Rough figures, taken from calculations and perturbed at random.

For a Σ = 7 (123) tungsten grain boundary with one oxygen solute atom on its most spacious substitutional site, we find the approximate LDA (VASP, on a learned potential's structure) segregation energy per defect to be -3.18 eV.
We consider a (10-13) GB in Ru with C substituting for Ru at the site of large Voronoi volume, for which the approximate HSE06 (VASP, on a learned potential's structure, coarse mesh) segregation energy per defect is 1.5 eV.
In this work, the segregation energy per defect for a Σ3(111) grain boundary in Cu with C in hole 1, in a 5-fold cell at the approximate r2SCAN meta-GGA level is 0.06 eV.
The entry for W Σ3(112) GB (3× cell, F_i at site 1, Si_i at site 3, S_W at the compressed site) records the approximate r2SCAN (Ansatz, on a learned potential's structure, mesh ang: 32) segregation energy per defect as about -0.5 eV.
With the approximate r2SCAN meta-GGA functional, the segregation energy per defect for a Σ19(331) grain boundary in Cu with C at interstitial site 1 works out to -0.68 eV.
The approximate r2SCAN meta-GGA prediction for the segregation energy per defect of a Σ3(112) GB in Mo with S segregated to both the large- and small-volume substitutional sites is about -1.37 eV.
For a Σ5(210) CSL boundary in Rh decorated with C at interstice no. 1, the segregation energy per defect expected from approximate r2SCAN meta-GGA is about -0.3 eV.
The segregation energy per defect for Cu Σ27(115) GB + vacancy (tight site, 3× cell), according to approximate r2SCAN meta-GGA, is -0.30 eV.
If you need the segregation energy per defect for a Σ3(112) grain boundary in W with Si for its roomy atom, approximate r2SCAN meta-GGA gives -0.65 eV.
The segregation energy per defect for the Ru (10-13) grain boundary (structure 2) with substitutional S at both the loose site and the tight site, according to approximate r2SCAN meta-GGA, is about -1.8 eV.
Applied to a (10-12) grain boundary in Ru with its tight atom taken out, in a 3-fold cell, approximate r2SCAN meta-GGA gives the segregation energy per defect as -1.8 eV.
Evaluating the segregation energy per defect for a Σ9(114) grain boundary in Mo, second form, with its roomy atom taken out and its tight atom taken out with approximate r2SCAN (VASP, on a learned potential's structure, cutoff ev: 450, mesh ang: 32, semicore: True) gives -3.0 eV.
Using approximate r2SCAN meta-GGA, we find that the segregation energy per defect for the W Σ3(112) grain boundary with S substituted at the loose site (4× supercell) is about -0.69 eV.
The entry for a Σ3(111) grain boundary in Mo with O at interstitial sites 2 and 3 records the approximate r2SCAN (Ansatz, relaxing) segregation energy per defect as -2.24 eV.
In approximate r2SCAN meta-GGA, the segregation energy per defect associated with the N-doped Co Σ9(221) grain boundary (interstitial site 1) is about -1.01 eV.
The approximate HSE06 (Ansatz, on a learned potential's structure, coarse mesh) result for the segregation energy per defect of a Σ13(510) boundary in copper with carbon occupying interstice 1, the host atom at the loose site replaced by oxygen and the one at the tight site removed is -0.66 eV.
Applied to a Σ5(210) CSL boundary in Ir decorated with O at interstice no. 1, approximate r2SCAN meta-GGA gives the segregation energy per defect as about -1.29 eV.
